Values estimated by a neural network for materials that may not exist (not simulated directly)

## Ag(111)/NaTaO3(010)
ML-r2SCAN+rVV10 results
remark: this method failed a lab check
W_sep: 0.52 J m-2

## monoclinic La2RhIn8 in C2/m
ML-r2SCAN results
shear modulus: 29.4 GPa

## SiO2–Bi2O3–P2O5 glass (64.9 mol% SiO2, 23 mol% Bi2O3, 12.2 mol% P2O5)
ML-r2SCAN with HSE06's shift results
remark: a learned potential made the glass; this method failed a lab check
estimated Tauc gap: 4.55 eV

## Al(111)/LaInO3(100)
ML-r2SCAN+rVV10 with HSE06 band edges results
φBn: 0.87 eV

## monoclinic VCr3B8 in Pm
ML-r2SCAN results
ΔEf: -0.45 eV per atom

## rhombohedral CsTlCl2 in R-3m
ML-HSE06 results
estimated energy gap: 4.50 eV

## orthorhombic Mg3Mn2O8 in Cmce
ML-r2SCAN+U and HSE06 results
high-frequency dielectric constant: 3.91

## P63/mmc Ru(10-11) on R-3m RbLaS2(0001)
ML-r2SCAN+rVV10 with HSE06 band edges results
remark: this method failed a lab check
φBn: 3.01 eV

## Au(111)/BaSO4(001)
ML-r2SCAN+rVV10 results
remark: this method failed a lab check
W_sep: 0.42 J m-2

## Li5InO4 in Pmmn
ML-r2SCAN results
shear modulus: 41.7 GPa

## orthorhombic YScPt4In2(110) surface in Ibam
ML-r2SCAN results
surface energy per unit area: 1.17 J m-2

## rhombohedral TmCuO2 in R-3m, vacancy-mediated Cu self-diffusion, ion charge: 1, path: the easiest
ML-r2SCAN on a learned potential's paths results
E_mig: 1.41 eV

## amorphous Al47Ba39Hf14 oxide
ML-r2SCAN results
remark: a learned potential made the glass
static dielectric constant: 12.2

## orthorhombic BaNi12Pd3 in Cmcm
ML-r2SCAN results
compression modulus: 136 GPa

## triclinic Rb3Ba2ZrW2F21 in P-1
ML-r2SCAN+U and HSE06 results
high-frequency dielectric constant: 2.23

## C15H17N3O in P-1
ML-HSE06 results
estimated energy gap: 3.71 eV

## Mg6B2N in P-6m2
ML-r2SCAN results
shear modulus: 43.1 GPa

## cubic Na2NpHfO6 in Fm-3m
ML-r2SCAN results
average electron effective mass: 3.7 m_e

## triclinic TlZn9Fe2TcO16 in P1
ML-r2SCAN+U results
compression modulus: 107 GPa

## 1L-MoSSe (Se side down) supported on Cu3Au(111)
ML-r2SCAN+rVV10 results
energy per unit area to separate the interface into unrelaxed slabs: 0.75 J m-2

## Ag2ZnGeTe4 in I-4, neutral Ge vacancy, Ge-rich
ML-r2SCAN results
E_f: 2.00 eV

## triclinic Be3ZnAg6Ge3S13 in P-1
ML-r2SCAN and r2SCAN+rVV10 results
ε(0): 9.1

## SrAgScS3 in P21/m
ML-r2SCAN+rVV10 results
compression modulus: 61 GPa

## CaO2(001) (I4/mmm) with a TiSi2(010) (Fddd) overlayer
ML-r2SCAN+rVV10 results
remark: this method failed a lab check
W_sep: 5.85 J m-2

## La2O3–SiO2–Ta2O5 glass (29.3 mol% La2O3, 57.1 mol% SiO2, 13.6 mol% Ta2O5)
ML-HSE06 results
remark: a learned potential made the glass
estimated Eg including tail states: 5.42 eV

## In0.125Al0.875P0.6875Sb0.3125/Si0.59375Ge0.40625 on Ge(001)
ML-HSE06 + spin-orbit coupling results
remark: this method failed a lab check
band offset CBM(Si0.59375Ge0.40625) − CBM(In0.125Al0.875P0.6875Sb0.3125): -0.31 eV

## SrMg3 in P63/mmc
ML-r2SCAN results
electron-phonon resistivity at 300 K: 22.0 μΩ cm

## cubic Hg3BeSe4 in P-43m, Se antisite on the Hg site, in the growth that favours it most
ML-r2SCAN+rVV10 with HSE06 band edges results
remark: further charges may be stable
formation energy for EF in the middle of the band gap: 1.20 eV

## tetragonal In2CuAuAl6 in P4mm
ML-r2SCAN results
compression modulus: 83 GPa

## amorphous Ta38Sc34Hf28 oxide
ML-r2SCAN+rVV10 results
remark: a learned potential made the glass
formation energy per atom (E_form): -3.47 eV per atom

## Li(110)/SrMoO4(112)
ML-r2SCAN+rVV10 with HSE06 band edges results
φBn: 0.45 eV

## trigonal InW3O9 in P-3m1
ML-r2SCAN results
ΔEf: -2.12 eV per atom